Q: What does ML-r²SCAN give for PdCu3 on c-BN(001)?
A: The γ_int is 4.68 J/m2.

Q: What does ML-HSE06 with spin-orbit coupling where it matters, over all directions give for CaIn2SnTe2 in I-4m2?
A: The electron band mass is 0.124 mₑ.

Q: What does ML-HSE06 give for amorphous Mg74Si26 oxynitride with 26% N (remark: a learned potential made the glass)?
A: The estimated bandgap energy with band tails included is 3.68 eV.

Q: What does ML-r2SCAN+rVV10 give for SmYO3 in C2?
A: The effective mass of holes is 5.1 mₑ.

Task: estimate the ML-r²SCAN result for the neutral V_Sc defect in ordered Sc0.75Ga0.25N in Amm2 (μ_Sc at the Sc-rich limit).
Answer: defect formation energy 8.61 eV

Q: What does ML-r2SCAN+U+rVV10 give for the (0 0 1) facet of Te3MoO12 in P-1?
A: The ionisation energy is 7.93 eV.

Q: What does ML-HSE06 give for the La_Sr defect in Sr3Te2O9 in C2/c (remark: further charges may be stable)?
A: The (+1/0) defect level above the top of the valence band is 3.69 eV.

Q: What does ML-r²SCAN give for RuFPO3·2H2O in P2_12_12_1?
A: The E_f is -1.47 eV atom⁻¹.

Task: estimate the ML-r²SCAN result for the (1 0 -2) facet of Pd4Al11 in P-1.
Answer: work function 4.31 eV

Q: What does ML-r²SCAN give for the (111) surface of NaCaAcInH10Ir in P21/c (from the bulk band edges)?
A: The ionisation energy is 4.58 eV.

Task: estimate the ML-HSE06 + SOC result for the GaAs1−xSbx (x = 0.125)/MgS1−xTex (x = 0.125) interface, pseudomorphic on GaAs(110) (remark: this method failed a lab check).
Answer: band offset VBM(GaAs0.875Sb0.125) − VBM(MgS0.875Te0.125) 1.88 eV

Task: estimate the ML-r2SCAN+rVV10 result for the aluminum (111)/Al-terminated titanium aluminum carbide 312 (0001) (312 MAX type) interface (remark: this method failed a lab check).
Answer: W_sep 2.16 J/m2

Task: estimate the ML-HSE06 result for the N_O defect in Ag2Zr(SeO3)2F2 in Cmce (remark: further charges may be stable).
Answer: (+1/0) defect level above the top of the valence band 0.50 eV

Q: What does ML-r²SCAN give for Hf8Zr15Al14Ir in I4/mmm?
A: The bulk modulus B is 116 GPa.

Task: estimate the ML-r2SCAN+rVV10 result for matlockite-type barium hydride chloride (001) deposited on tetragonal calcium peroxide (001) (remark: this method failed a lab check).
Answer: W_sep 0.34 J/m2

Task: estimate the ML-r²SCAN result for Ni3W/a-HfO2 (remark: a learned potential made the glass).
Answer: unrelaxed work of separation 2.01 J/m2